MgNiPd2 (No. 123), Pd_Ni–Ni_Pd double antisite, charge: 0 / ML-r2SCAN / antisite pair formation energy (nearby sites): 0.1 eV
Nb15MnC16 (1 1 0) surface (No. 229) / ML-r2SCAN / E_surf: 2.1 J m-2
SrAsSe3 (No. 1) / ML-r²SCAN+rVV10 / effective mass of a hole (m*h): 1.5 mₑ
Ge5Te6 (R-3m) / ML-PBEsol + spin-orbit coupling / electrical resistivity at 300 K: 70 uOhm cm
AuAl2 (Fm-3m), Al migration by the vacancy mechanism, path: the easiest / ML-r²SCAN on a learned potential's paths / migration energy ΔEm: 1.2 eV
ZrNi3 on a Ge(001) substrate / ML-r²SCAN with HSE06 band edges (remark: this method failed a lab check) / Schottky barrier Φn: 0.4 eV
Ba3Nb2O8 (P2/m), (001) surface / ML-r2SCAN / E_surf: 0.5 J m-2
AuGaSiO5 (2 0 -1) surface (No. 10) / ML-r2SCAN / E_surf: 0.6 J m-2